Estimates, from a fitted model

For each compound: ML-estimated melting point [kelvin]; ML-estimated rigidity [GPa]; ML-estimated highest phonon frequency [cm⁻¹]
rubidium gadolinium chloride Rb$_{3}$GdCl$_{6}$ = 1025, 8, 250
hexagonal cesium trifluorozincate (CsZnF$_{3}$) (P6$_{3}$/mmc, hexagonal) = 944, 17, 467
BaS$_{3}$AgBi = 1160, 22, 276
sodium strontium aluminum hydride NaSrAlH$_{6}$ = 913, 26, 1590
Bi$_{3}$HgCs$_{2}$S$_{3}$Br$_{7}$ = 751, 9, 297
BrF$_{15}$P$_{2}$ = 247, 6.6, 1001
YBr3O9 = 656, 19, 884
Co2SiSeS3 = 1250, 41, 532
Nd2NF3 = 1837, 57, 469
Lu$_{3}$HBr$_{10}$ = 781, 8, 680
tetragonal Y-Rh compound YRh$_{3}$ (I4/mcm, tetragonal) = 1846, 60, 244
K$_{2}$Li$_{12}$O$_{13}$Pb$_{3}$ = 1228, 45, 637
Mn-Ag-Pt compound Mn$_{3}$AgPt$_{2}$ = 1637, 68, 239
Ca0.43Sr0.57F2 = 1560, 36, 355
orthorhombic Si$_{2}$Pd (Pnnm, orthorhombic) = 1172, 52, 387
N$_{9}$La$_{4}$ = 1612, 59, 1381
orthorhombic praseodymium scandium selenide PrScSe$_{3}$ (Pnma, orthorhombic) = 1709, 33, 258
K3EuBr6 = 905, 6.8, 192
TlIn9Sb4Se11 = 968, 14, 227
orthorhombic NaCu$_{3}$Se$_{2}$S$_{2}$ (Cmm2, orthorhombic) = 847, 16, 346
LiGeI$_{3}$ = 559, 7.9, 264
chalcopyrite SnBeP$_{2}$ = 1394, 51, 593
Ca-Ti compound CaTi$_{2}$ = 1308, 25, 250
tetragonal hafnium silicide Hf$_{5}$Si$_{3}$ (I4/mcm, tetragonal) = 2802, 100, 391
Ga$_{2}$SrSiSe$_{6}$ = 1184, 20, 447
BeRh = 2192, 110, 457
Ta2MgSnO4 = 2008, 77, 663
NbCa$_{2}$Ge$_{2}$B = 1651, 56, 620
Tb$_{3}$PSI$_{10}$ = 865, 9, 328
FeH3 = 793, 90, 1753
Li2Se3 (Cmc21) = 673, 13, 355
yttrium gold oxide Y$_{4}$Au$_{2}$O$_{9}$ = 1962, 65, 667